Surrogate-model predictions

rhombohedral Al₂O₃(112̄3) covered by YNi₂(100) | ML-estimated r²SCAN+rVV10 (remark: this method failed a lab check: work of separation) | work of separation 2.6 J/m2
Fm-3m Pd(100) on Pm-3m YPd3(100) | ML-estimated r²SCAN+rVV10 | work of separation 3.8 J/m2
Fm-3m CaTe(100) on Pcca BiGaO3(100) | ML-estimated r²SCAN+rVV10 | work of separation 0.8 J/m2
Pnma IrSi(101) on P213 CoSi(110) | ML-estimated r²SCAN+rVV10 | work of separation 3.3 J/m2
PbZrO₃(100) covered by BaNbO₃(100) | ML-estimated r²SCAN+rVV10 (remark: this method failed a lab check: work of separation) | work of separation 1.3 J/m2
trigonal La₂O₃(0001) covered by ZnGeP₂(110) | ML-estimated r²SCAN+rVV10 | work of separation 0.8 J/m2
Ir(111)/LaScO₃(001) stack | ML-estimated r²SCAN+rVV10 (remark: this method failed a lab check: a work of adhesion's change between two substrates) | work of separation 1.5 J/m2
VNi₃(001) covered by AcH₂(110) | ML-estimated r²SCAN+rVV10 | work of separation 1.9 J/m2
BaZrO₃(110) covered by YH₂(110) | ML-estimated r²SCAN+rVV10 (remark: this method failed a lab check: work of separation) | work of separation 1.4 J/m2
Pnma Ni2Ge(100) on P3121 GeO2(10-11) | ML-estimated r²SCAN+rVV10 (remark: this method failed a lab check: work of separation) | work of separation 1.5 J/m2
P63/mmc BaNiO3(11-20) on P42/mnm ZnSb2O6(100) | ML-estimated r²SCAN+rVV10 | work of separation 0.9 J/m2
TiAl(101)/GaN(112̄0) stack | ML-estimated r²SCAN+rVV10 (remark: this method failed its lab check) | work of separation 2.7 J/m2
CsH(110) covered by BaAg₂(121) | ML-estimated r²SCAN+rVV10 (remark: this method failed a lab check: work of separation) | work of separation 0.6 J/m2
Pm-3m HfRu(100) on I4/mmm Pt2Si(100) | ML-estimated r²SCAN+rVV10 | work of separation 4.5 J/m2
ZrIr₃(100) covered by Ir(100) | ML-estimated r²SCAN+rVV10 | work of separation 7 J/m2
CoAl(110)/TiAl-ended Ti₃AlN(001) stack | ML-estimated r²SCAN+rVV10 (remark: this method has passed no lab check, and failed one on pairs that react) | work of separation 3.5 J/m2
YSb(100) covered by Ta₂Si(211) | ML-estimated r²SCAN+rVV10 | work of separation 2.1 J/m2
cubic C(110) covered by Mo₃Si(110) | ML-estimated r²SCAN+rVV10 (remark: this method failed a lab check: work of separation) | work of separation 5 J/m2
NaHF₂(011̄2) covered by PtTe₂(0001) | ML-estimated r²SCAN+rVV10 (remark: this method failed a lab check: work of separation) | work of separation 0.2 J/m2
Au(110) covered by Ni(100) | ML-estimated r²SCAN+rVV10 | work of separation 3.2 J/m2
ZnAl₂O₄(110) covered by Cu₃NbSe₄(110) | ML-estimated r²SCAN+rVV10 | work of separation 1.2 J/m2
RbTbS₂(101̄1) covered by WN(101̄0) | ML-estimated r²SCAN+rVV10 (remark: this method failed a lab check: work of separation) | work of separation 0.3 J/m2
Ba₃In₂O₆(001) covered by GaGeTe(0001) | ML-estimated r²SCAN+rVV10 | work of separation 0.3 J/m2
CuPd(110)/LaScO₃(100) stack | ML-estimated r²SCAN+rVV10 (remark: this method failed a lab check: a work of adhesion's change between two substrates) | work of separation 1.3 J/m2
TiRu(100) covered by Pt₃Ge(112) | ML-estimated r²SCAN+rVV10 | work of separation 5.4 J/m2
Hf₂S(101̄2) covered by SiTe₂(0001) | ML-estimated r²SCAN+rVV10 | work of separation 2.9 J/m2
CsF(100) covered by SiSe₂(010) | ML-estimated r²SCAN+rVV10 | work of separation 0.2 J/m2
tetragonal YSi₂(001) covered by TbTe(100) | ML-estimated r²SCAN+rVV10 | work of separation 1 J/m2
Nb₃Pt(110) covered by ScAl₃(110) | ML-estimated r²SCAN+rVV10 | work of separation 4.5 J/m2
RbNdO₂(0001) covered by LuMg(110) | ML-estimated r²SCAN+rVV10 (remark: this method failed a lab check: work of separation) | work of separation 0.3 J/m2
TaIr₃(110) covered by Cu₆Sn₅(110) | ML-estimated r²SCAN+rVV10 | work of separation 4.1 J/m2
ScPtSb(110) covered by cubic NbN(100) | ML-estimated r²SCAN+rVV10 (remark: this method failed a lab check: work of separation) | work of separation 1.7 J/m2